Estimates, from a fitted model

Table. ML-estimated energy gap [eV].
NaCl0.96Br0.04 (Fm-3m) is 8.2
Nd₁.₈Y₀.₂Se₃ is 1.7
CsCeZn0.95Hg0.05S3 is 2.7
La₁.₁Ti₀.₉O₂.₂₈N₀.₆₆ is 2.4
LaTmFe2O6 is 2.0
Ru2I19O9F10 is 1.2
EuMnSi2O6 is 3.1
Sc₀.₄Y₀.₆N is 1.4